ML estimates for known or invented materials (not simulated directly).

1. LiLa3SiO7 (P63): ML-r2SCAN me* in the ab plane 2.2 m₀
2. HgH16CN5Cl6 (P4/mnc): ML-r2SCAN+rVV10 me* in the ab plane 0.8 m₀
3. PbScVF6 (P42nm): ML-r2SCAN+U me* in the ab plane 1.1 m₀
4. CsBa2Au3Ge2 (R-3m): ML-r2SCAN+rVV10 me* in the ab plane 0.3 m₀
5. RbGd(SeO4)2 (P-3m1): ML-r2SCAN me* in the ab plane 0.6 m₀
6. Ag2TcBr6 (R-3): ML-r2SCAN+rVV10 me* in the ab plane 2.3 m₀
7. BeTiTeO6 (P-31c): ML-r2SCAN me* in the ab plane 0.9 m₀
8. Li2SrGeS4 (I-42m): ML-r2SCAN me* in the ab plane 0.5 m₀
9. Ac2ZnMnO6 (R-3): ML-r2SCAN+U me* in the ab plane 1.0 m₀
10. Sc3Li4AsS8 (R-3m): ML-r2SCAN me* in the ab plane 0.7 m₀
11. BaSnTe2 (R-3m): ML-r2SCAN+rVV10 me* in the ab plane 0.23 m₀
12. FeCdTe2 (I-42d): ML-r2SCAN+rVV10 me* in the ab plane 2.5 m₀
13. Mg8Fe3O11 (R-3m): ML-r2SCAN+U me* in the ab plane 2.2 m₀
14. KTlGeBr6 (P312): ML-r2SCAN+rVV10 me* in the ab plane 0.8 m₀
15. KNi(CO3)Cl (P-6c2): ML-r2SCAN+U me* in the ab plane 13 m₀
16. Cd3Te3RhPb3O18 (R-3): ML-r2SCAN me* in the ab plane 3 m₀
17. scheelite-type NaBiMo2O8 (I-4): ML-r2SCAN me* in the ab plane 1.3 m₀
18. LaZn2MnH8 (P-3m1): ML-r2SCAN me* in the ab plane 1.1 m₀
19. NaNdO2 (R-3m): ML-r2SCAN me* in the ab plane 0.7 m₀
20. K3NaAg2Cl12 (I4/mcm): ML-r2SCAN me* in the ab plane 1.1 m₀
21. Fr3Ce(VO4)2 (P-3m1): ML-r2SCAN+U me* in the ab plane 2.3 m₀
22. Cs2Sn2F7 (P4/mnc): ML-r2SCAN me* in the ab plane 1.5 m₀
23. LuCuOS (P4/nmm): ML-r2SCAN me* in the ab plane 0.3 m₀
24. NaAcSbH (P3m1): ML-r2SCAN me* in the ab plane 0.4 m₀
25. TlNa2AlF6 (R-3): ML-r2SCAN me* in the ab plane 0.9 m₀
26. Na3P (P63/mmc): ML-r2SCAN+rVV10 me* in the ab plane 0.16 m₀
27. K3TlBr4 (I4/mmm): ML-r2SCAN+rVV10 me* in the ab plane 0.3 m₀
28. Gd3Al2CrO9 (P-3m1): ML-r2SCAN+U me* in the ab plane 6 m₀
29. Sr3Lu2O5Se (P4/mmm): ML-r2SCAN me* in the ab plane 0.4 m₀
30. Ca3NiTa2O9 (P-3m1): ML-r2SCAN+U me* in the ab plane 1.1 m₀
31. FrK2TaSe4 (I-42m): ML-r2SCAN+rVV10 me* in the ab plane 1.0 m₀
32. NdAl3GeMoO11 (P312): ML-r2SCAN me* in the ab plane 2.5 m₀